FeH10O12Se8 (No. 2) | ML-hybrid DFT (HSE06) | high-frequency dielectric constant 3.62
MnCrMoO6 (P21/m) | ML-DFT (r2SCAN) | average lattice thermal conductivity κL at room temperature without isotope scattering (Boltzmann transport equation, r2SCAN) 8.1 W/mK
BaSnO3/LaScO3 interface (substrate: CaZr0.5Sn0.5O3(001)) | an ML model of a dielectric-dependent hybrid with spin–orbit coupling (remark: this method failed a lab check) | CBM of LaScO3 relative to BaSnO3 3.29 eV
amorphous Ge30.5Sc3.4O66.1 | ML-hybrid DFT (HSE06) (remark: a learned potential made the glass) | estimated band gap Eg including band-tail states 4.76 eV
cubic CsAu(110)/orthorhombic MgTe2O5(001) heterostructure | ML-r²SCAN+rVV10 with HSE06 band edges | VBM of CsAu relative to MgTe2O5 1.28 eV
amorphous iron-silicon-boron (81 at.% Fe, 11 at.% Si and 8 at.% B) | ML-DFT (r2SCAN) (remark: a learned potential made the glass) | energy of formation from the elements 0.00 eV/atom
amorphous germanium-antimony (21 at.% Ge and 79 at.% Sb) | an ML model of a learned potential | volumetric mass density 5.62 g/cm3
amorphous Sn20.1In7.6Al4.3Ga4O64 | ML-r²SCAN+rVV10 (remark: a learned potential made the glass) | volumetric mass density 6.25 g/cm3